Estimated by a model fitted to DFT

baddeleyite-type hafnium(IV) oxide, complex formed by a missing hafnium atom and aluminum replacing hafnium by ML-hybrid DFT (HSE06) (remark: shallow levels aren't counted) → (-3/-5) thermodynamic transition level above the valence band edge 2.46 eV
beta-carborundum, complex formed by interstitial iron and phosphorus replacing carbon by ML-predicted hybrid DFT (HSE06) (remark: shallow levels aren't counted) → (+2/+1) thermodynamic transition level above the valence band edge 1.34 eV
monoclinic hafnium zirconate (HfZrO4) [Pc, monoclinic], complex formed by a missing hafnium atom and yttrium replacing hafnium, an ordered alloy by surrogate hybrid DFT (HSE06) (remark: shallow levels aren't counted) → (-3/-5) thermodynamic transition level above the valence band edge 2.16 eV